{"formula": "trigonal IrAuSn2(0001) surface", "sg": "P-3m1", "xc": "an ML model of the study of adsorption in HSE06+D4 (starting from r²SCAN's structures)", "H* adsorption energy ΔE_ads (hybrid DFT, HSE06+D4) [eV]": -0.31}
{"formula": "hexagonal La5In3Br(0001) surface", "sg": "P63/mcm", "xc": "an ML model of the study of adsorption in HSE06 (starting from r²SCAN's structures)", "HSE06 adsorption energy of H [eV]": -0.93}
{"formula": "orthorhombic HfSc2N(100) surface", "sg": "Cmmm", "xc": "ML-RPBE", "energy of adsorption of OH (GGA-RPBE) [eV]": -2.39}
{"formula": "monoclinic Ti5ZrNb3(010) surface", "sg": "C2/m", "xc": "an ML model of the study of adsorption in HSE06 (starting from r²SCAN's structures)", "HSE06 adsorption energy of N [eV]": -3.24}
{"formula": "tetragonal HgZnSe2(112) surface", "sg": "P-4m2", "xc": "an ML model of the study of adsorption in HSE06 (starting from r²SCAN+rVV10's structures)", "HSE06 adsorption energy of S [eV]": 0.94}
{"formula": "cubic RhGaSn(111) surface", "sg": "F-43m", "xc": "ML-r2SCAN meta-GGA", "N adsorption energy (r2SCAN) [eV]": 1.35}
{"formula": "orthorhombic Ba2Pt4Si5(112) surface", "sg": "Cmcm", "xc": "ML-r2SCAN meta-GGA", "OH adsorption energy (r2SCAN) [eV]": -1.60}
{"formula": "trigonal Mg3Au2Sn(0001) surface", "sg": "P-3m1", "xc": "ML-r2SCAN meta-GGA", "H adsorption energy (r2SCAN) [eV]": 0.10}
{"formula": "tetragonal Sr2FeRuSi2(001) surface", "sg": "P-4m2", "xc": "ML-RPBE", "H adsorption energy (RPBE) [eV]": -0.22}
{"formula": "α-Li2MnSnS4(102) surface", "xc": "ML-RPBE", "C adsorption energy (RPBE) [eV]": 4.37}
{"formula": "tetragonal MgBe2P2(001) surface", "sg": "P-4m2", "xc": "an ML model of the study of adsorption in HSE06 (starting from r²SCAN's structures)", "E_ads of CO (HSE06) [eV]": -0.49}
{"formula": "hexagonal Hf6ZnGa2(10-10) surface", "sg": "P-62m", "xc": "ML-r2SCAN meta-GGA", "O adsorption energy (r2SCAN) [eV]": -3.84}
{"formula": "tetragonal BaCdW2O8(001) surface", "sg": "I-4", "xc": "ML-r2SCAN meta-GGA", "H adsorption energy (r2SCAN) [eV]": 1.04}
{"formula": "trigonal Mg2Sc3TiC2(11-20) surface", "sg": "P3m1", "xc": "ML-RPBE", "O adsorption energy (RPBE) [eV]": -3.22}
{"formula": "trigonal V10Si6C(10-11) surface", "sg": "P-31m", "xc": "an ML model of the study of adsorption in HSE06 (starting from r²SCAN's structures)", "E_ads of CO (HSE06) [eV]": -2.33}
{"formula": "hexagonal SmCo2Ni5As(10-14) surface", "sg": "P63/mmc", "xc": "ML-r2SCAN meta-GGA", "F adsorption energy (r2SCAN) [eV]": -1.81}
{"formula": "hexagonal Ni6ZnAu5(0001) surface", "sg": "P6/mmm", "xc": "ML-RPBE", "O adsorption energy (RPBE) [eV]": 2.17}
{"formula": "Zr5Be6", "sg": "Cmmm", "case": "(131) surface", "xc": "an ML model of the study of adsorption in HSE06 (starting from r²SCAN's structures)", "HSE06 adsorption energy of H [eV]": -1.28}
{"formula": "monoclinic Pt3In2S2(001) surface", "sg": "C2/m", "xc": "ML-r2SCAN meta-GGA", "Cl adsorption energy (r2SCAN) [eV]": -0.56}
{"formula": "triclinic K3Sr2Nb7Br12O15(1-10) surface", "sg": "P-1", "xc": "an ML model of the study of adsorption in HSE06 (starting from r²SCAN+rVV10's structures)", "HSE06 adsorption energy of H [eV]": 0.21}
{"formula": "triclinic AlGa4SiBi4(110) surface", "sg": "P1", "xc": "an ML model of the study of adsorption in HSE06+D4 (starting from r²SCAN's structures)", "adsorption energy E_ads of CO calculated using HSE06 with the D4 dispersion correction [eV]": -0.48}
{"formula": "TiIr7", "sg": "I4/mmm", "case": "(114) surface", "xc": "ML-RPBE", "H adsorption energy (RPBE) [eV]": -0.48}
{"formula": "cubic AgZn(110) surface", "sg": "Pm-3m", "xc": "an ML model of the study of adsorption in HSE06 (starting from r²SCAN's structures)", "E_ads of CO (HSE06) [eV]": -0.19}
{"formula": "monoclinic Ga2TiO2(211) surface", "sg": "P2/c", "xc": "ML-r2SCAN meta-GGA", "CO adsorption energy (r2SCAN) [eV]": -0.66}
{"formula": "rhombohedral Hf3Co4C6(0001) surface", "sg": "R-3m", "xc": "ML-r2SCAN meta-GGA", "H adsorption energy (r2SCAN) [eV]": -0.45}
{"formula": "monoclinic Mg45Sc6TiWN14(001) surface", "sg": "Pm", "xc": "an ML model of the study of adsorption in HSE06 (starting from r²SCAN's structures)", "E_ads of CO (HSE06) [eV]": -0.56}
{"formula": "Hf35Mn21FeCu7IrPb7", "sg": "P3m1", "case": "(11-20) surface", "xc": "ML-RPBE", "H adsorption energy (RPBE) [eV]": -0.91}
{"formula": "(NO)(PF6)", "sg": "P21", "case": "(001) surface", "xc": "ML-RPBE", "C adsorption energy (RPBE) [eV]": 4.58}
{"formula": "orthorhombic Hf4ZnN2(130) surface", "sg": "Cmcm", "xc": "ML-BEEF-vdW, on RPBE's structures", "E_ads of OH (BEEF-vdW) [eV]": -2.29}
{"formula": "tetragonal LiInTe2(110) surface", "sg": "I-42d", "xc": "an ML model of the study of adsorption in HSE06 (starting from r²SCAN's structures)", "E_ads of CO (HSE06) [eV]": -0.27}
{"formula": "orthorhombic Nb15AgB16(001) surface", "sg": "Cmm2", "xc": "ML-r2SCAN meta-GGA", "H adsorption energy (r2SCAN) [eV]": -1.04}
{"formula": "LaCuPd2S4", "sg": "P42/mmc", "case": "(100) surface", "xc": "ML-RPBE", "energy of adsorption of CO (GGA-RPBE) [eV]": -0.99}